Output of a DFT surrogate for materials that may not exist (not calculations).

Crystal, Symmetry, Method, Formation energy [eV/atom]
V3Hg4Pt4Au, "P2/c, monoclinic", ML-DFT-r2SCAN, -0.29